Cs₂FeAlO₄ (P-3m1, No. 164), 300 K
functional: ML-r2SCAN+U
four phonon percent of heat carrying phonons scattering: 20

Be₂TiS₄ (P-1, No. 2), 300 K
functional: ML-DFT-r2SCAN
four phonon percent of heat carrying phonons scattering: 5.5

La₂ZnSO₃ (Fd-3m, No. 227), 300 K
functional: ML-DFT-r2SCAN
four phonon percent of heat carrying phonons scattering: 10

CsTlO2 (R-3m), at 300 K
functional: ML-DFT-r2SCAN
four phonon percent of heat carrying phonons scattering: 11